Provenance: each value below was estimated by a machine-learned model emulating the named method, and none was calculated or measured. Some random noise has been added.

Next is a single carbon atom replacing Si at the interface between Ti₃Ir and silicon (110) (remark: an idealized interface), where ML-r2SCAN puts the segregation energy per atom (most stable interface position minus a position inside the semiconductor) at -0.1 eV.
In this work, the separation energy per unit area (after relaxation, impurity kept on the side that minimizes the energy) for antimony (0001) on strontium orthotitanate (001) (K2NiF4 type) with 10.0 atoms of chromium per square nanometre between them (remark: this method failed a lab check: a work of adhesion's change between two substrates) at the ML-r2SCAN+rVV10 level is 1.0 J m⁻².
ML-HSE06 binding energy (positive if they attract) (between neutral defects) for a pair made of an interstitial H atom and an interstitial Pt atom in cubic BN (boron nitride) (F$\bar{4}$3m): 3.3 eV.
Using ML-HSE06, we find that the binding energy (energy released when two neutral defects form a neutral pair) for tungsten diselenide monolayer with the arsenic-on-Se substitution sitting right next to a single W vacancy is 0.74 eV.
Entry for N on S's site next to interstitial Na in 2H-WS2 (P63/mmc): ML-HSE06 Eb (> 0 is attractive) for neutral defects = about 2.08 eV.
Result for magnesium oxide (110) (rock salt type) covered first with hydrogen impurities at 7.1e14 cm⁻² and then with potassium (110) (remark: this method failed a lab check: a work of adhesion's change between two substrates), ML-r2SCAN+rVV10 level, relaxed film-substrate work of separation: 1.3 J m⁻².
Within ML-r2SCAN+rVV10, the relaxed film-substrate work of separation for gold (111) on lanthanum oxide (0001) (A-type sesquioxide type) with 10.7 atoms of fluorine per square nanometre between them (remark: this method failed a lab check: a work of adhesion's change between two substrates) comes to 0.62 J m⁻².
